Predictions of a model fitted to DFT for known or invented materials (not simulated directly):

Crystal, Space group, System, Functional, Remark, Result
Li3Hf3Ta2Rh5Ge5, #160, -, ML-r2SCAN+rVV10, -, predicted band gap 1.24 eV
Ba2GaMoO6, #139, Mo vacancy, ML-HSE06 hybrid DFT, further charges may be stable, ε(0/+) − E_v 0.86 eV